Machine-learning estimates, not calculations

Pa-3 CoS2(100) on P4/nmm BiOBr(001) by ML-predicted r²SCAN+rVV10 (remark: this method failed a lab check: work of separation) => ideal work of separation 0.36 J/m²
I-42d CuPN2(101) on P-4m2 InGaSb2(001) [zincblende (100)] by ML-predicted r²SCAN+rVV10 => ideal work of separation 1.73 J/m²
film of cubic ZrO2 (111) on SiC (111)B (F-43m) by ML-predicted r²SCAN+rVV10 => ideal work of separation 2.19 J/m²
film of cubic ScSb (100) on hexagonal Tc (0001) by ML-predicted r²SCAN+rVV10 => ideal work of separation 2.57 J/m²
P6/mmm YGa2(0001) on P4132 Ta3Al2C(110) by ML-predicted r²SCAN+rVV10 => ideal work of separation 2.98 J/m²
film of tetragonal TiAl3 (101) on half-Heusler TmNiSb (110) by ML-predicted r²SCAN+rVV10 (remark: this method failed a lab check: work of separation) => ideal work of separation 2.53 J/m²
film of fcc Ag (110) on cubic SrTl (100) by ML-predicted r²SCAN+rVV10 => ideal work of separation 1.97 J/m²
Fm-3m CoSi2(111) on P63mc ZnS(0001)A by ML-predicted r²SCAN+rVV10 (remark: this method failed a lab check: work of separation) => ideal work of separation 1.32 J/m²